Surrogate-model predictions

compound; space group; case; functional; remark; result
ordered Hf0.5Zr0.5O2; No. 7; defect pair of substitutional tantalum on the hafnium site and the zirconium self-interstitial, chemically ordered alloy; ML-predicted HSE; shallow levels aren't counted; transition level above valence band (0/-1) 4.68 eV
GaN; -; defect pair of substitutional tin on the gallium site and chromium at an interstitial site; ML-estimated HSE; shallow levels aren't counted; transition level above valence band (+1/0) 3.19 eV
Cu2O; No. 224; defect pair of substitutional gallium on the oxygen site and substitutional sodium on the copper site; ML-predicted HSE; -; binding energy (positive if they attract) (Ga_O(+3) + Na_Cu(0) + h⁺ → Ga_O–Na_Cu(+4)) 0.75 eV
4H-SiC; -; defect pair of substitutional nitrogen on the carbon site and substitutional scandium on the carbon site; ML-predicted HSE; shallow levels aren't counted; transition level below conduction band (+3/+2) 3.05 eV
Si2N2O; No. 36; defect pair of substitutional selenium on the nitrogen site and chromium at an interstitial site; estimated HSE; -; binding energy (positive if they attract) (Fermi level at the valence band's top) -1.47 eV
Al2O3; No. 12; tin interstitial migration, θ-phase, charge state +2; ML-r²SCAN; -; migration barrier 1.12 eV
MgO; -; defect pair of substitutional sodium on the magnesium site and substitutional tin on the magnesium site; ML-predicted HSE; -; binding energy (positive if they attract) (Na_Mg(-1) + Sn_Mg(0) → Na_Mg–Sn_Mg(-1)) 0.1 eV
CuAu-I ordered In0.5Ga0.5As; No. 115; defect pair of substitutional beryllium on the gallium site and fluorine at an interstitial site, chemically ordered alloy; ML-predicted HSE; shallow levels aren't counted; transition level above valence band (0/-1) 0.59 eV
Si3N4; P63/m; B migration by the interstitial mechanism, β-phase, charge +3; surrogate HSE; -; migration barrier 0.63 eV
hexagonal La2O3; P-3m1; Y on La's site next to interstitial Cu; surrogate HSE; shallow levels aren't counted; transition level above valence band (+1/-1) 4.53 eV
zinc-blende Si0.5Ge0.5; No. 216; defect pair of substitutional iodine on the germanium site and substitutional yttrium on the germanium site, chemically ordered alloy; ML-predicted HSE; -; binding energy (positive if they attract) (between neutral defects) 1.5 eV
HfO2; Pca21; B migration by the interstitial mechanism, polar orthorhombic, charge +1; estimated HSE; -; migration barrier 1.26 eV
α-quartz SiO2; -; defect pair of a vacant oxygen site and nitrogen at an interstitial site; ML-estimated HSE; -; binding energy (positive if they attract) (Fermi level at the valence band's top) -1.21 eV
β-Ga2O3; C2/m; Cd on Ga's site next to Nb on Ga's site; ML-HSE; shallow levels aren't counted; transition level below conduction band (0/-1) 0.16 eV
diamond (C); -; defect pair of tin on a lattice site and vanadium on a lattice site; ML-estimated HSE; -; binding energy (positive if they attract) (Sn_C(0) + vanadium_C(+1) + h⁺ → Sn_C–vanadium_C(+2)) 0.29 eV
cubic Sc2O3; Ia-3; F on O's site next to P on O's site; ML-predicted HSE; -; binding energy (positive if they attract) (F_O(+1) + P_O(+1) → F_O–P_O(+2)) 0.09 eV
Ge; -; defect pair of gallium on a lattice site and carbon at an interstitial site; ML-estimated HSE; -; binding energy (positive if they attract) (between neutral defects) 0.88 eV
HfSiO4; No. 141; defect pair of substitutional lutetium on the hafnium site and iron at an interstitial site; ML-estimated HSE; shallow levels aren't counted; transition level above valence band (+3/+2) 0.81 eV
AlN; -; defect pair of substitutional potassium on the aluminum site and a vacant nitrogen site; ML-predicted HSE; shallow levels aren't counted; transition level above valence band (-1/-2) 5.3 eV
tungstenite (WS2); No. 194; defect pair of substitutional silver on the tungsten site and nickel at an interstitial site; ML-HSE; -; binding energy (positive if they attract) (Ag_W(0) + Ni_i(+1) → Ag_W–Ni_i(+1)) 0.57 eV
CaF2; No. 225; palladium interstitial migration, fluorite-type, charge state 0; ML-predicted r²SCAN; -; migration barrier 0.82 eV
rutile SnO2; -; defect pair of substitutional antimony on the tin site and copper at an interstitial site; surrogate HSE; -; binding energy (positive if they attract) (Sb_Sn(+1) + Cu_i(+1) → Sb_Sn–Cu_i(+2)) -0.29 eV
rhombohedral LaAlO3; No. 167; defect pair of substitutional silicon on the aluminum site and nitrogen at an interstitial site; estimated HSE; -; binding energy (positive if they attract) (Si_Al(+1) + N_i(-1) → Si_Al–N_i(0)) 0.44 eV
rutile TiO2; No. 136; defect pair of substitutional rhenium on the titanium site and substitutional tungsten on the titanium site; surrogate HSE; shallow levels aren't counted; transition level above valence band (+3/+2) 2.67 eV
ZnTe; -; defect pair of substitutional indium on the zinc site and substitutional tungsten on the zinc site; estimated HSE; shallow levels aren't counted; transition level above valence band (+1/0) 1.7 eV
Y2O3; Ia-3; Na migration by the vacancy mechanism, bixbyite, on Y's site, paired with a vacancy of Y, charge -5; ML-predicted r²SCAN; -; migration barrier 2.3 eV
monoclinic ZrO2; -; defect pair of substitutional rhenium on the zirconium site and fluorine at an interstitial site; ML-predicted HSE; shallow levels aren't counted; transition level above valence band (-2/-3) 5.02 eV
ZnO; -; defect pair of substitutional silver on the zinc site and substitutional arsenic on the zinc site; ML-HSE; shallow levels aren't counted; transition level above valence band (+2/+1) 1.66 eV
BN; F-43m; Ca migration by the interstitial mechanism, zinc-blende, charge +2; surrogate HSE; -; migration barrier 2.17 eV
zinc-blende AlAs; F-43m; Hf on Al's site next to P on As's site; surrogate HSE; shallow levels aren't counted; transition level above valence band (+1/0) 1.87 eV
WSe2; No. 194; germanium interstitial migration, bulk 2H, charge state +2; ML-predicted r²SCAN; -; migration barrier 1.42 eV
α-quartz GeO2; -; defect pair of substitutional yttrium on the germanium site and fluorine at an interstitial site; ML-estimated HSE; shallow levels aren't counted; transition level above valence band (0/-1) 2.16 eV